These calculated values have been blurred a little, so none is exact.

For S on O's site next to interstitial Ga in beta-Ga2O3 (C2/m) (remark: S_O–Ga_i(+3) may not be converged), we find the approximate HSE06 metastable (3+/4+) charge transition level above the VBM to be -0.13 eV.
Our approximate HSE06 estimate of the metastable (0/1+) charge transition level above the VBM for F on O's site next to N on O's site in monoclinic HfO2 (P21/c) is about 1.00 eV.
Density functional theory with approximate r²SCAN puts the metastable (1-/0) charge transition level above the VBM for the niobium-nitrogen pair (Nb_Hf–Nᵢ) in baddeleyite-type hafnium(IV) oxide (remark: Nb_Hf–N_i can rearrange into a lower defect) at 2.85 eV.
Within the approximate r²SCAN approximation, the metastable (0/1+) charge transition level above the VBM for the lanthanum-vacancy pair (La_Hf–V_O) in zircon-type hafnium(IV) silicate takes the value about 2.44 eV.
The entry for As on Si's site next to P on Si's site in alpha-quartz SiO2 (P3221) (remark: the host may rearrange around As_Si–P_Si(0)) records the approximate r²SCAN metastable (0/1+) charge transition level above the VBM as about 1.99 eV.
Applied to C on O's site next to Ti on Hf's site in HfZrO4 (Pc, an ordered alloy) (remark: the host may rearrange around C_O–Ti_Hf(+4)), approximate HSE06 gives the metastable (4+/5+) charge transition level above the VBM as about 2.12 eV.
The approximate HSE06 value of the metastable (3+/4+) charge transition level above the VBM for N on O's site next to interstitial H in rhombohedral LaAlO3 (R-3c) is about 1.33 eV.
Property: metastable (2+/3+) charge transition level above the VBM; system: the carbon-tungsten pair (C_O–W_Hf) in HfZrO₄ (hafnium zirconate) (Pc, long-range-ordered alloy); approximate r²SCAN value: about 1.7 eV.
When the sulfur-lithium pair (S_O–Liᵢ) in quartz (silicon(IV) oxide) (P3₂21) (remark: the host may rearrange around S_O–Li_i(0); the host may rearrange around S_O–Li_i(-1)) is treated with approximate HSE06, the metastable (1-/0) charge transition level above the VBM is about 5.6 eV.
